{"compound": "(HXe)(LuSb)", "space_group": "No. 2", "method": "ML-DFT-HSE06", "predicted band gap [eV]": 1.07}
{"compound": "Ta3Ir2PtAl2Sb", "space_group": "No. 115", "method": "ML-HSE06 with spin-orbit coupling", "predicted band gap [eV]": 0.99}
{"compound": "BaNi3Ge2", "space_group": "No. 12", "method": "ML-DFT-HSE06", "predicted band gap [eV]": 0.00}
{"compound": "MgBe2EuSe4", "space_group": "No. 121", "method": "ML-GW (G0W0@r2SCAN)", "predicted band gap [eV]": 1.86}
{"compound": "Na12Mg2Ti4Se3O22", "space_group": "No. 2", "method": "ML-DFT-HSE06", "predicted band gap [eV]": 4.28}
{"compound": "C5H8Ta6OS2", "space_group": "No. 2", "method": "ML-DFT-HSE06", "predicted band gap [eV]": 0.74}
{"compound": "Sr7PbCu16O24", "space_group": "No. 47", "method": "ML-DFT-HSE06", "predicted band gap [eV]": 2.22}
{"compound": "ZrPtSn", "space_group": "F-43m", "method": "ML-HSEsol", "predicted band gap [eV]": 1.37}
{"compound": "CsLa(SeO4)2", "space_group": "P-3", "method": "ML-DFT-HSE06", "predicted band gap [eV]": 6.34}
{"compound": "MoSe2Cl12", "space_group": "No. 43", "method": "ML-DFT-HSE06", "predicted band gap [eV]": 1.74}
{"compound": "BiCuO(PO4)", "space_group": "No. 2", "method": "ML-DFT-HSE06", "predicted band gap [eV]": 3.90}
{"compound": "MnTa2Mo2O12", "space_group": "Pbcn", "method": "ML-DFT-HSE06", "predicted band gap [eV]": 3.23}
{"compound": "CaW(PO4)2", "space_group": "No. 12", "method": "ML-DFT-HSE06", "predicted band gap [eV]": 2.00}
{"compound": "YbHf2O4N", "space_group": "Cmcm", "method": "ML-DFT-HSE06", "predicted band gap [eV]": 3.78}
{"compound": "Na5Nd4Ge4O16F", "space_group": "I-4", "method": "ML-DD-r2SCANH", "remark": "4f levels left out", "predicted band gap [eV]": 7.32}
{"compound": "BaSnO2", "space_group": "P21212", "method": "ML-DFT-HSE06", "predicted band gap [eV]": 2.26}